Platinum incorporated on the vanadium sublattice (Pt_V) in orthorhombic SrVO2(SeO3)F (space group #61) was studied in ML-r2SCAN with HSE06 band edges (remark: further charges may be stable), where its transition level above valence band (+1/0) equals 1.81 eV.
trigonal RbCdSbI6 (space group #149) was studied in ML-r2SCAN+U+rVV10, where its mean electron mass equals 0.84 electron masses.
As on Se's site in CuGaSeS (space group I212121) was studied in an ML model of the study of a defect (r2SCAN, against HSE06's band edges) (remark: further charges may be stable), where its defect's formation energy in mid-gap, under the growth that favours it equals 0.56 eV.
Within ML-r²SCAN, Sc11Co4 (space group Fm-3m) is found to have a plasma frequency of 1.28 eV.
tetragonal YOCl (space group #129) was studied in ML-r²SCAN (remark: without LO-TO splitting), where its top optical phonon equals 529 cm⁻¹.
Within ML-DD-r2SCANH with spin-orbit coupling, monoclinic Pb7Ti3O20 (space group #15) is found to have a predicted band gap of 1.84 eV.
triclinic TaNbO2I4 (space group #1) was studied in ML-r2SCAN+rVV10, where its energy of formation equals -1.48 eV per atom.
Within ML-r2SCAN with hybrid band edges, the La0.6Ta0.4O1.9/InSb heterojunction (remark: a learned potential made the glass; this method failed a lab check) is found to have an electron barrier of 3.16 eV.
Within ML-r²SCAN, the (110) surface of Na3Sc2V3O12 (space group Ia-3d) is found to have an ionization potential of 6.53 eV.
trigonal AlPrF6 (space group #150) was studied in ML-HSE06 (remark: 4f levels left out), where its predicted band gap equals 10.00 eV.
amorphous As28Sb5Te67 was studied in ML-r2SCAN+D3 (remark: a learned potential made the glass), where its formation energy equals 0.11 eV/atom.
Within ML-r²SCAN, orthorhombic K2ZnCdN2O7 (space group #40) is found to have an energy of formation of -1.14 eV per atom.
The (10-11) face of hexagonal Ni2SnS2 (space group #194) was studied in ML-RPBE, where its adsorption energy of HCOO by RPBE equals -0.62 eV.
Within ML-r²SCAN, monoclinic Hg2Ga2Se3S (space group #5) (remark: without LO-TO splitting) is found to have a top optical phonon of 323 cm⁻¹.
Within ML-r2SCAN+rVV10, a neutral vacancy on the selenium sublattice (V_Se) in cubic Pa3Al5Cu10Se20 (space group #215) (μ_Se at the Se-rich limit) is found to have a defect formation energy of 3.33 eV.
Y3MgN (space group R-3c) was studied in ML-r²SCAN, where its predicted band gap equals 0.00 eV.
Within ML-r2SCAN+rVV10, N and O on each other's sites in Ga14H20N2NaO2P (space group Cc) (charge: 0) is found to have an energy to exchange two nearby atoms of -0.01 eV.
Within ML-r2SCAN with HSE06 band edges, lanthanum incorporated on the strontium sublattice (La_Sr) in orthorhombic SrMgIn2O5 (space group #63) (in the growth regime where the defect forms most readily) (remark: further charges may be stable) is found to have a formation energy with Fermi level in mid gap of -0.96 eV.
monoclinic Cs5SnSb3 (space group #14) was studied in ML-r2SCAN+rVV10, where its predicted band gap equals 0.84 eV.
A dilute Zr solute in Au (space group Fm-3m) was studied in ML-r²SCAN, where its heat of solution from its element equals -1.84 eV.
N on O's site in BaZn2O3 (space group Immm) was studied in ML-r2SCAN with HSE06 band edges (remark: further charges may be stable), where its transition level above valence band (+1/0) equals 0.68 eV.
C3H10Cr2N2Se2 (space group Cmc21) was studied in ML-r2SCAN+rVV10 and HSE06, where its static permittivity equals 5.21.
Within ML-r2SCAN+rVV10 with HSE06 band edges, a CuZn(110)/LaInO3(010) stack is found to have an electron barrier of 1.89 eV.
Within ML-r²SCAN, the (101) face of tetragonal Co2Ga (space group #139) is found to have a surface energy of 1.94 J/m².